Machine-learning estimates, not calculations

Task: estimate the ML-DFT (r2SCAN) result for gallium interstitial migration in anatase titanium dioxide (q = +1).
Answer: migration barrier 0.9 eV

Q: What does surrogate hybrid DFT (HSE06) give for the chromium-boron pair (Cr$_\text{i}$–B$_\text{Zr}$) in ordered Hf$_{0.5}$Zr$_{0.5}$O$_2$ [No. 7] (long-range-ordered alloy)?
A: The binding energy E$_b$ ((B$_\text{Zr}$–Cr$_\text{i}$)$^{×}$ from B$_\text{Zr}$′ + Cr$_\text{i}^{•}$, energy cost of separating the pair) is 1.73 eV.

Q: What does ML-hybrid DFT (HSE06) give for Si on C's site next to a vacancy of Si in 4H-SiC [P63mc] (remark: shallow levels aren't counted)?
A: The (0/+) CTL above the VBM is 0.86 eV.

Q: What does surrogate hybrid DFT (HSE06) give for the potassium-palladium pair (K$_\text{i}$–Pd$_\text{Si}$) in diamond cubic silicon?
A: The binding energy E$_b$ (neutral pair from neutral constituents, energy cost of separating the pair) is 0.9 eV.

Task: estimate the ML-predicted hybrid DFT (HSE06) result for the lanthanum-carbon pair (La$_\text{B}$–C$_\text{N}$) in hexagonal boron nitride.
Answer: binding energy E$_b$ (neutral pair from neutral constituents, energy cost of separating the pair) 1.15 eV

Task: estimate the surrogate hybrid DFT (HSE06) result for the tellurium-lanthanum pair (Te$_\text{O}$–La$_\text{Zr}$) in monoclinic zirconia [No. 14].
Answer: binding energy E$_b$ (Fermi level at the host's own trapped hole's level, energy cost of separating the pair) 0.87 eV

Task: estimate the ML-estimated hybrid DFT (HSE06) result for the strontium-gallium pair (Sr$_\text{Al}$–Ga$_\text{Al}$) in theta-alumina.
Answer: binding energy E$_b$ (neutral pair from neutral constituents, energy cost of separating the pair) 0.06 eV

Q: What does estimated hybrid DFT (HSE06) give for the phosphorus-lutetium pair (P$_\text{Mo}$–Lu$_\text{Mo}$) in molybdenite (molybdenum disulfide) [No. 194]?
A: The binding energy E$_b$ (Fermi level in the middle of the gap, energy cost of separating the pair) is 0.01 eV.

Task: estimate the surrogate hybrid DFT (HSE06) result for Si on Zn's site next to Y on Zn's site in wurtzite ZnO [P63mc].
Answer: binding energy E$_b$ (neutral pair from neutral constituents, energy cost of separating the pair) -0.87 eV

Q: What does estimated hybrid DFT (HSE06) give for the oxygen-silver pair (O$_\text{i}$–Ag$_\text{Si}$) in α-quartz silica (remark: shallow levels aren't counted)?
A: The (2-/-) CTL above the VBM is 3.82 eV.

Q: What does ML-predicted hybrid DFT (HSE06) give for the niobium-boron pair (Nb$_\text{In}$–B$_\text{In}$) in zinc blende indium phosphide [No. 216] (remark: shallow levels aren't counted)?
A: The (+/2+) CTL above the VBM is 0.73 eV.

Q: What does ML-hybrid DFT (HSE06) give for the palladium-boron pair (Pd$_\text{Ge}$–B$_\text{Ge}$) in diamond-cubic germanium?
A: The binding energy E$_b$ (Fermi level at the conduction band minimum, energy cost of separating the pair) is -0.41 eV.

Task: estimate the surrogate hybrid DFT (HSE06) result for the chlorine-tellurium pair (Cl$_\text{i}$–Te$_\text{C}$) in diamond (carbon) (remark: shallow levels aren't counted).
Answer: (0/+) CTL below the CBM 1.54 eV

Task: estimate the ML-predicted hybrid DFT (HSE06) result for Lu on In's site next to N on O's site in InGaZnO4 [P2/m] (an ordered alloy).
Answer: binding energy E$_b$ (neutral pair from neutral constituents, energy cost of separating the pair) -0.18 eV

Q: What does surrogate hybrid DFT (HSE06) give for the nickel-chromium pair (Ni$_\text{i}$–Cr$_\text{i}$) in monoclinic gallium oxide?
A: The binding energy E$_b$ (neutral pair from neutral constituents, energy cost of separating the pair) is 0.47 eV.

Task: estimate the ML-hybrid DFT (HSE06) result for the sodium-hydrogen pair (Na$_\text{i}$–H$_\text{i}$) in wurtzite gallium nitride (remark: shallow levels aren't counted).
Answer: (0/2+) CTL above the VBM 2.26 eV

Q: What does estimated hybrid DFT (HSE06) give for the oxygen-manganese pair (O$_\text{As}$–Mn$_\text{Ga}$) in ZB gallium arsenide?
A: The binding energy E$_b$ ((Mn$_\text{Ga}$–O$_\text{As}$)$^{×}$ from Mn$_\text{Ga}$′ + O$_\text{As}^{•}$, energy cost of separating the pair) is 0.94 eV.

Task: estimate the ML-hybrid DFT (HSE06) result for the nitrogen-germanium pair (N$_\text{Si}$–Ge$_\text{Si}$) in zinc blende Si$_{0.5}$Ge$_{0.5}$ (long-range-ordered alloy).
Answer: binding energy E$_b$ ((Ge$_\text{Si}$–N$_\text{Si}$)$^{•}$ from Ge$_\text{Si}^{×}$ + N$_\text{Si}^{•}$, energy cost of separating the pair) 0.1 eV

Q: What does ML-predicted DFT (r2SCAN) give for Pt migration by the interstitial mechanism in HfSiO4 [I41/amd] (zircon-type, charge +1)?
A: The migration barrier is 0.84 eV.

Task: estimate the ML-predicted hybrid DFT (HSE06) result for Al on Ga's site next to interstitial Cl in CuAu-I ordered InGaAs2 [P-4m2] (an ordered alloy).
Answer: binding energy E$_b$ (Fermi level at the conduction band minimum, energy cost of separating the pair) 0.27 eV

Task: estimate the ML-estimated hybrid DFT (HSE06) result for a vanadium interstitial next to a nitrogen interstitial in B1 magnesium oxide.
Answer: binding energy E$_b$ (Fermi level at the conduction band minimum, energy cost of separating the pair) 0.85 eV

Task: estimate the ML-estimated hybrid DFT (HSE06) result for the rhenium-niobium pair (Re$_\text{W}$–Nb$_\text{W}$) in 2H-tungsten disulfide [No. 194].
Answer: binding energy E$_b$ (Fermi level in the middle of the gap, energy cost of separating the pair) 0.43 eV

Q: What does surrogate hybrid DFT (HSE06) give for the carbon-titanium pair (C$_\text{i}$–Ti$_\text{In}$) in c-indium oxide?
A: The binding energy E$_b$ (Fermi level at the host's own trapped hole's level, energy cost of separating the pair) is -0.76 eV.

Q: What does estimated hybrid DFT (HSE06) give for Mo on Hf's site next to P on Hf's site in monoclinic HfO2 [P21/c]?
A: The binding energy E$_b$ ((Mo$_\text{Hf}$–P$_\text{Hf}$)′′′ from Mo$_\text{Hf}$′ + P$_\text{Hf}$′′, energy cost of separating the pair) is 0.23 eV.